Crystal  Symmetry  System  Theory  Remark  Result
Ta2C on BeTe(110)  -  -  ML-r2SCAN  -  areal energy density of the interface 1.60 J m⁻²
NaMnSb  F-43m  at 300 K  ML-r2SCAN  -  monoisotopic lattice thermal conductivity 4.3 W m-1 K-1
amorphous Ge33Si8Sb20S39  -  -  ML-r²SCAN+D3  a learned potential made the glass  energy of formation per atom -0.17 eV per atom
non-crystalline 33.3La2O3–50.7ZrO2–16TiO2 (mol%)  -  -  ML-r2SCAN  a learned potential made the glass  static relative permittivity ε_r 24.4